Values estimated by a neural network for possibly hypothetical materials (not calculations):

Crystal, Theory, Electron barrier [eV]
Cu3Au(111) deposited on α-cristobalite-type SiO2(101), ML-r2SCAN+rVV10 with HSE06 band edges, 4.01
Ir(111) on MgGa2O4(001) (spinel structure), ML-r2SCAN+rVV10 with HSE06 band edges, 2.08
TiN(001) deposited on YVO4(100), ML-r2SCAN+rVV10 with HSE06 band edges, 0.15
Re(0001) deposited on BaO-terminated BaTiO3(001), ML-r2SCAN+rVV10 with HSE06 band edges, 1.98
Cu(001) deposited on Al2SiO5(101), ML-r2SCAN+rVV10 with HSE06 band edges, 2.73
Tl(0001) deposited on CaF2(111), ML-r2SCAN+rVV10 with HSE06 band edges, 3.21
Os(0001) deposited on BiOCl(001), ML-r2SCAN+rVV10 with HSE06 band edges, 0.08
Pd(001) on AlN(11−20) (wurtzite structure), ML-r2SCAN+rVV10 with HSE06 band edges, 3.46